ML estimates for materials that may not exist

ML-DFT (r2SCAN) run on Zr2TaCN2 in I4/mmm finished: estimated band gap = 0.00 eV
ML-r2SCAN+rVV10 with HSE06 band edges run on kesterite Cu2ZnGeTe4, Al dopant on a Ge site (remark: further charges may be stable) finished: trap level Et − Ev (0/-) = 0.02 eV
ML-DFT (r2SCAN) run on V7Zn6Co7Ni8Pt12 in P-62m, (21-30) surface finished: surface energy per unit area = 2.17 J/m2
ML-DFT (r2SCAN) run on amorphous As88Y12 oxide (remark: a learned potential made the glass) finished: ΔE_form = -2.00 eV per atom
ML-DFT (r2SCAN) run on BiInO3 in Pnma finished: αV/3 at 300 K = 8.5 ppm/°C
ML-r2SCAN+rVV10 run on C11H11F3O4 in C2, No. 5 finished: effective hole mass = 10.3 m₀
ML-DFT (r2SCAN) run on largely disordered Ta deposited on amorphous HfSiO4, with 4.5 O/nm² at the interface (remark: a learned potential made the glass) finished: rigid work of separation = 1.88 J/m2
ML-DFT (r2SCAN) run on aluminum metaborate in C2/c, No. 15 finished: high-frequency dielectric constant = 2.71
ML-DFT (r2SCAN) run on amorphous Hf75Nb20Al5 oxynitride with 80% N (remark: a learned potential made the glass) finished: zero-frequency dielectric constant = 27.0
ML-DFT (r2SCAN) run on Ni2Hg3Mo4O17 in Cc, No. 9, at T = 300 K finished: lattice thermal conductivity κl in the absence of isotopic disorder = 0.87 W/m-K
ML-DFT (r2SCAN) run on amorphous Zr66N34 oxide (remark: a learned potential made the glass) finished: zero-frequency dielectric constant = 19.6
ML-r2SCAN+rVV10 run on amorphous Zr42P24Te28Se6 (remark: a learned potential made the glass) finished: Young's modulus = 60 GPa
ML-hybrid DFT (HSE06) run on potassium metatitanate in R-3c, No. 167 (remark: without LO-TO splitting) finished: highest phonon wavenumber at q = 0 (without LO–TO splitting) = 849 cm-1
ML-hybrid DFT (HSE06) run on Ru4GeSi3 in Pa-3, No. 205 finished: estimated band gap = 0.08 eV
an ML model of a learned potential run on amorphous Si38Ga13Se49 finished: mass per unit volume = 3.68 g/cm3
ML-hybrid DFT (HSE06) run on Na2CuTaSe4 in I4/mmm, No. 139 finished: estimated band gap = 2.30 eV
ML-DFT (r2SCAN) run on tungsten dinitride in Fm-3m, No. 225, (111) surface plane finished: valence band maximum below the vacuum level = 6.13 eV
ML-DFT (r2SCAN) run on Zr3H8C12N2Cl13 in P-1, No. 2 finished: ε_elec from r2SCAN = 3.30
ML-DFT (r2SCAN) run on ScAu on 3C-SiC(001) finished: interfacial energy = 1.51 J/m2
ML-DFT (r2SCAN) run on ruthenium in P63/mmc, No. 194, chromium dissolved at low concentration finished: ΔH_sol (elemental solute reference) = 0.19 eV
ML-r2SCAN+U run on Ba2SeO4 in Immm, No. 71 finished: enthalpy of formation = -2.22 eV per atom
ML-DFT (r2SCAN) run on V2NbMo in Fm-3m, (110) surface finished: ΔE_H* (r2SCAN) = -1.07 eV
ML-DFT (r2SCAN) run on silver, cobalt dissolved at low concentration finished: ΔH_sol (elemental solute reference) = 1.19 eV
ML-DFT (r2SCAN) run on Ti3Al2C in P4132, Al and Ti on each other's sites, charge: 0 finished: formation energy of a close antisite pair = 2.11 eV